Within ML-r2SCAN, Ag2 Ga1 In1 Sc4 (space group P4/mmm) is found to have a shear elastic modulus of 38.1 GPa.
Within ML-r2SCAN, Ag1 Hg1 K3 Sb2 (space group Pc) (at 300 K) is found to have an isotopically pure lattice thermal conductivity of 0.54 W/(m K).
Within an ML model of a dielectric-dependent hybrid with spin–orbit coupling, the interface of β-AlGa0.75In0.25O3 with β-AlGa0.5In0.5O3 grown on β-In0.25Ga1.75O3(010) (remark: this method failed a lab check) is found to have a band offset CBM(second layer) − CBM(first layer) of -0.51 eV.
Within ML-r2SCAN+rVV10, amorphous GeO2-SnO2-ZnO-Al2O3 (molar ratio 80.2:10.2:8.1:1.5) (remark: a learned potential made the glass) is found to have a ΔEf of -1.72 eV/atom.
Within ML-r2SCAN+rVV10, P-3m1 SrZn2P2(0001) on P3121 Se(10-10) (remark: this method failed a lab check) is found to have a work of interfacial separation of 0.43 J/m².
Within ML-HSE06, C7H13Cl3VN2 (space group Cc) is found to have an estimated bandgap energy of 3.83 eV.
Within ML-r2SCAN, YIn6Ga6 (space group Immm) is found to have an estimated bandgap energy of 0.00 eV.
Ba1 Be1 O4 Si1 (space group Cm) was studied in ML-HSE06, where its estimated bandgap energy equals 6.29 eV.
Within ML-r2SCAN, the dilute limit of Cu doping in aluminum (space group P63/mmc) is found to have an enthalpy of dissolution of the solute from its elemental form of -0.01 eV.
Within ML-HSE06, a (0001)-oriented surface of Mn1 N2 Zr1 (space group R-3m) (from the bulk band edges) is found to have an E_vac − E_VBM of 4.17 eV.
The (10-12) surface of Al2B3 (space group P-31m) was studied in ML-r2SCAN, where its workfunction equals 4.23 eV.
a ThGe(100)/Rh2S3(100) Schottky contact was studied in ML-r2SCAN+rVV10 with HSE06 band edges (remark: this method failed a lab check), where its Schottky barrier height for electrons equals 0.44 eV.
C1 Co2 Ge1 Sr2 (space group Immm) was studied in ML-HSE06, where its estimated bandgap energy equals 0.00 eV.
Within ML-r2SCAN, a neutral Cu vacancy in Cu5 Pt3 (space group Cmmm) (Cu-rich) is found to have a formation energy of 1.21 eV.
Within ML-r2SCAN+rVV10 with HSE06 band edges, TiAl(101)/α-cristobalite-type SiO2(111) is found to have a Schottky barrier height for electrons of 3.95 eV.
Within ML-r2SCAN, a (010)-oriented surface of B1 Cu1 S4 Y2 (space group Pmn21) is found to have an E_vac − E_VBM of 5.34 eV.
Ni52Hf25Co23 glass was studied in ML-r2SCAN (remark: a learned potential made the glass), where its mass per unit volume equals 11.28 g/cm3.
Ca on the Se site in Ca1 Cu1 Sb1 Se3 (space group P21/m) (in the growth that favours it most) was studied in ML-r2SCAN+rVV10 with HSE06 band edges (remark: further charges may be stable), where its formation energy (EF = Eg/2) equals 3.26 eV.
amorphous Se64Nb25Sb11 was studied in ML-r2SCAN+rVV10 (remark: a learned potential made the glass), where its Young's modulus E equals 29.4 GPa.
The (110) surface of IrPt3 (space group Pm-3m) was studied in ML-r2SCAN, where its workfunction equals 5.34 eV.
Al3 O6 V1 (space group P2/c) was studied in ML-r2SCAN+U, where its B0 equals 232 GPa.
A (310)-oriented surface of Pb3 Sr4 (space group I-43d) was studied in ML-RPBE, where its DFT (RPBE) adsorption energy for N* equals 0.30 eV.
Within ML-r2SCAN, Pd8 Si1 Te2 (space group C2/m) is found to have a room-temperature resistivity of 29.7 uOhm cm.
Within ML-r2SCAN+rVV10, Ba6 Ga2 In1 La2 Sc1 Se15 (space group Cmc21) is found to have a CBM effective mass of 0.44 mₑ.
Within ML-r2SCAN+rVV10, Fm-3m Co2MnGa(110) on I4/mmm Bi2O2Se(103) (remark: this method failed a lab check) is found to have a work of interfacial separation of 1.79 J/m².
Within ML-r2SCAN on a learned potential's paths, Sr diffusing interstitially in Ag1 Bi1 O6 Sr2 (space group P21/c) (ion charge: 1, path: the easiest) is found to have a migration energy barrier of 0.52 eV.
Within ML-r2SCAN, MnFe4Ge4Pd5AuO5 (space group Pm) is found to have a B0 of 115 GPa.
Within ML-r2SCAN, Ga3 La15 Ni2 Zn10 (space group P4/mmm) is found to have an E_form of -0.36 eV/atom.
NbON (space group P21/m) was studied in ML-r2SCAN, where its ε_elec from r2SCAN equals 9.3.
Within ML-HSE06, a Sn vacancy in C1 O6 Pt1 Sn1 (space group P21) (remark: further charges may be stable) is found to have a (−1/0) CTL above the VBM of 1.03 eV.
BaO2(001) on top of Si(100), fit 3 was studied in ML-r2SCAN+rVV10 with HSE06 band edges, where its band offset VBM(film) − VBM(substrate) equals -0.77 eV.
Na2CdGeS4 (space group Pc) was studied in ML-HSE06, where its estimated bandgap energy equals 3.48 eV.